Crystal  Method  Remark  Electron injection barrier [eV]
AlN(10-10) contacted by Pt3In  ML-r2SCAN with HSE06 band edges  this method failed a lab check  3.37
ErSb on 6H-SiC(000-1)  ML-r2SCAN with HSE06 band edges  this method failed a lab check; 4f levels left out  2.09
β-Ga2O3(001) contacted by ScSb  ML-r2SCAN with HSE06 band edges  this method failed a lab check  -0.08
BePd on InGaP2(110)  ML-r2SCAN with HSE06 band edges  this method failed a lab check  0.83
6H-SiC(0001) contacted by Rh2Si  ML-r2SCAN with HSE06 band edges  this method failed a lab check  1.22
H-terminated diamond(111) contacted by GdB2  ML-r2SCAN with HSE06 band edges  this method failed a lab check; 4f levels left out  3.83
AlGaAs2(001) contacted by CaGe2  ML-r2SCAN with HSE06 band edges  this method failed a lab check  0.71
O-terminated diamond(111) contacted by Ni2Si  ML-r2SCAN with HSE06 band edges  this method failed a lab check  3.29
O-terminated diamond(110) contacted by Hf2Pd  ML-r2SCAN with HSE06 band edges  this method failed a lab check  2.96
GaN(0001) contacted by ZrOs2  ML-r2SCAN with HSE06 band edges  this method failed a lab check  0.54
AlAs(001) contacted by VB2  ML-r2SCAN with HSE06 band edges  this method failed a lab check  0.83
ZnO(000-1) contacted by Na  ML-r2SCAN with HSE06 band edges  this method failed a lab check  0.31
YB12 on Ge(110)  ML-r2SCAN with HSE06 band edges  this method failed a lab check  0.47
Nb3Te on GaN(0001)  ML-r2SCAN with HSE06 band edges  this method failed a lab check  0.64
diamond(100) contacted by ErBi  ML-r2SCAN with HSE06 band edges  this method failed a lab check; 4f levels left out  4.37
GaN(000-1) contacted by Y2Au  ML-r2SCAN with HSE06 band edges  this method failed a lab check  0.54